Machine-learning estimates, not calculations

Formula  Theory  Remark  Work of separation W_sep [J/m^2]
tetragonal Nb3B2(110) on a trigonal MgBr2(0001) substrate  ML-estimated r²SCAN+rVV10  this method failed a lab check: work of separation  0.51
InTaO4(010) covered by Rh(111)  ML-estimated r²SCAN+rVV10  this method failed a lab check: a work of adhesion's change between two substrates  1.54
LaInO3(100) covered by Sr(001)  ML-estimated r²SCAN+rVV10  this method failed a lab check: a work of adhesion's change between two substrates  1.84
cubic SrHg(100) on a tetragonal BaTe3(001) substrate  ML-estimated r²SCAN+rVV10  this method failed a lab check: work of separation  2.24
tetragonal Mo2B(101) on a fcc Al(100) substrate  ML-estimated r²SCAN+rVV10  -  4.28
Cmc21 WP2(010) on Cmcm InI(001)  ML-estimated r²SCAN+rVV10  this method failed a lab check: work of separation  0.39
cubic ZnAl2O4(100) on a cubic NaBr(100) substrate  ML-estimated r²SCAN+rVV10  -  0.89
fcc Pb(100) on an orthorhombic Li2PdO2(001) substrate  ML-estimated r²SCAN+rVV10  this method failed a lab check: work of separation  0.41
orthorhombic BaAg2(011) on a γ-Li3PO4(100) substrate  ML-estimated r²SCAN+rVV10  this method failed a lab check: work of separation  0.57
P6422 TaSi2(0001) on R-3m MgB9N(0001)  ML-estimated r²SCAN+rVV10  this method failed a lab check: work of separation  3.37
tetragonal WSi2(101) on an orthorhombic LaRh(001) substrate  ML-estimated r²SCAN+rVV10  -  2.78
Fm-3m HoTe(100) on P63/mmc Ta3AlC2(0001)  ML-estimated r²SCAN+rVV10  -  2.24